Within ML-r²SCAN, AsO₆Re in Fmm2 is found to have an ε∞ of 3.77. Sc₂S₃ (scandium(III) sulfide) in C2/m was studied in ML-r²SCAN, where its ε∞ equals 7.07. Within ML-HSE06, C₄H₆CuN₃ in I2₁3 is found to have an ε∞ of 2.76. AmCu₂GaO₇Sr₂ in Ima2 was studied in ML-r2SCAN and HSE06, where its ε∞ equals 4.37.